monoclinic YScO2Te (space group P2_1/m, #11), substitutional zirconium on the yttrium site (Zr_Y); ML-r²SCAN with HSE06 band edges (remark: further charges may be stable); (0/-) defect level above the top of the valence band: 2.21 eV
(11-21)-oriented hexagonal Y6NiGa2 surface (space group P-62m, #189); ML-r2SCAN; DFT-r2SCAN CO adsorption energy: -3.02 eV
amorphous Ge12Te75Se13; ML-r²SCAN+rVV10 (remark: a learned potential made the glass); formation energy E_f: 0.07 eV/atom
SiO2/HfO2 (amorphous, oxide dipole layer with W/Yb = 75/25); ML-r2SCAN (remark: a learned potential made the glass; this method failed a lab check; the HfO2 is largely crystalline); V_t shift: -0.144 V